Estimates for ideal, clean interfaces

According to estimated r2SCAN+rVV10, cubic ThO2(111)/trigonal SrMg2As2(10-11) has a W_sep of 0.66 J/m². According to estimated r2SCAN+rVV10, body-centered cubic Mo(111)/orthorhombic LaRh(010) has a W_sep of 2.74 J/m². According to estimated r2SCAN+rVV10, tetragonal TaRu(101)/cubic ZnSe(110) (remark: this method failed a lab check: work of separation) has a W_sep of 1.89 J/m². At the estimated r2SCAN+rVV10 level, Fd-3m Ti2C(111) on Fd-3m HfMo2(111) shows a W_sep of 5.69 J/m². At the estimated r2SCAN+rVV10 level, half-Heusler YPtSb(100)/cubic Mg2Ge(110) shows a W_sep of 1.46 J/m². According to estimated r2SCAN+rVV10, P63/mmc Ru(10-10) on Cmcm NbB(001) has a W_sep of 6.23 J/m². At the estimated r2SCAN+rVV10 level, I-42d MgSiAs2(100) on I41/amd ThSiO4(110) shows a W_sep of 1.2 J/m². At the estimated r2SCAN+rVV10 level, TaN(11-20) [P-6m2]/rhombohedral Ga2O3(01-12) (remark: this method failed a lab check: work of separation) shows a W_sep of 2.36 J/m². According to estimated r2SCAN+rVV10, tetragonal CoPt(100)/rhombohedral B13C2(01-15) has a W_sep of 3.73 J/m². According to estimated r2SCAN+rVV10, Pt(111) on VC(110) (rock salt structure) (remark: this method has passed no lab check, and failed one on pairs that react) has a W_sep of 4.73 J/m². According to estimated r2SCAN+rVV10, cubic CsF(100)/trirutile MgSb2O6(100) has a W_sep of 0.35 J/m². At the estimated r2SCAN+rVV10 level, fcc Cu(100)/tetragonal BaTe2(100) (remark: this method failed a lab check: work of separation) shows a W_sep of 1.3 J/m². At the estimated r2SCAN+rVV10 level, rhombohedral KPrO2(0001)/tetragonal PtS(100) shows a W_sep of 1.03 J/m². According to estimated r2SCAN+rVV10, orthorhombic PtGe2(010)/rutile-type IrO2(110) has a W_sep of 1.85 J/m². At the estimated r2SCAN+rVV10 level, B35 CoSn(0001)/body-centered cubic Ta(110) shows a W_sep of 5.07 J/m². At the estimated r2SCAN+rVV10 level, I4/mcm SrS2(100) on I-42d CuGaS2(101) shows a W_sep of 0.84 J/m².